{"formula": "trigonal Na2CoCuH6", "sg": "P-3m1, #164", "xc": "ML-r²SCAN", "hole DOS effective mass [m0]": 6}
{"formula": "rhombohedral NpO2F2", "sg": "R-3m, #166", "xc": "ML-r2SCAN+rVV10", "hole DOS effective mass [m0]": 38}
{"formula": "monoclinic Mg5Zr4TiO15", "sg": "Cm, #8", "xc": "ML-r²SCAN", "hole DOS effective mass [m0]": 6}
{"formula": "monoclinic Sr6BiAs2P", "sg": "P21/c, #14", "xc": "ML-r2SCAN+rVV10", "hole DOS effective mass [m0]": 2.6}